These calculated values have been blurred a little, so none is exact

monoclinic HfO2, N on O's site / approximate HSE06 / E(+2/-1) − E_VBM: 1.51 eV
monoclinic ZrO2, Ge on Zr's site next to a vacancy of O / approximate HSE06 / transition level above valence band (+2/0): 3.12 eV
HfSiO4 (I41/amd), nearest-neighbor pair of a H atom at an interstitial site and a vacant O site / approximate HSE06 (remark: the atom fills the vacancy) / (+1/-1) level measured from the valence band maximum: 5.43 eV
diamond cubic Si, complex of Ag on the Si site and interstitial H / approximate HSE06 (remark: at or just beyond a band edge in HSE06) / ε(-1/-2) above the valence band maximum: 1.59 eV
hexagonal La2O3, substitutional Zr on the La sublattice beside F substituting for O / approximate HSE06 / transition level above valence band (+1/0): 4.57 eV
4H-SiC, titanium at a silicon site next to an extra, interstitial oxygen atom / approximate HSE06 / thermodynamic charge transition level (+1/0) from the valence band: 0.27 eV
wurtzite AlN, complex of Mg on the Al site and a H_i interstitial / approximate HSE06 / (0/-2) level measured from the valence band maximum: 4.45 eV
bulk hexagonal BN, first-neighbour pair formed by Be occupying one B site and substitutional Mg on the B site / approximate HSE06 (remark: Be_B–Mg_B(0) has rearranged away from the named sites; Be_B–Mg_B(-1) has rearranged away from the named sites) / (0/-1) level measured from the valence band maximum: 2.03 eV
rhombohedral LaAlO3, Mg on Al's site next to N on O's site / approximate HSE06 (remark: Mg_Al–N_O(+1) has rearranged away from the named sites; the host may rearrange around Mg_Al–N_O(+1)) / location of ε(+1/-1) above the valence band edge: 1.49 eV
α-Al2O3, C_Al-Ga_Al complex / approximate HSE06 (remark: C_Al–Ga_Al(-1) has rearranged away from the named sites) / +1/-1 thermodynamic level (from VBM): 4.5 eV
B1 MgO, Mg monovacancy next to substitutional F on the O site / approximate HSE06 / 0/-1 charge-state transition energy above the VBM: 1.02 eV